Properties predicted by machine learning for known or invented materials (not calculations).

| Compound | Symmetry | Theory | Result |
|---|---|---|---|
| CoSb2O4 | P42/m | ML-r²SCAN+U | maximum phonon wavenumber 744 cm-1 |
| β-K2SO4-type cesium tetrachlorozincate | - | ML-r²SCAN+rVV10 | hydrostatic pressure coefficient of the energy gap 90 meV/GPa |
| LaPt2Ag2 | I4/mmm, tetragonal | ML-r²SCAN | reflectance at 633 nm 48.2 % |
| Ga2AuC | P6_3/mmc, hexagonal | ML-r²SCAN | interband contribution to ε2 at 3 eV 16.0 |
| Sc3CuRu4 | R-3m, rhombohedral | ML-r²SCAN | interband contribution to ε2 at 2 eV 12.1 |
| Ba4Pt3Zn | Pmm2, orthorhombic | ML-r²SCAN | spectral width of the hyperbolic regime 0.000 eV |
| Ni3Ag2Ga9 | Immm, orthorhombic | ML-r²SCAN | minimum unscreened plasma energy over polarizations 4.69 eV |
| SiTe2 | Pa-3 | ML-r²SCAN+rVV10 | F_vib(50 K) 26.0 meV/atom |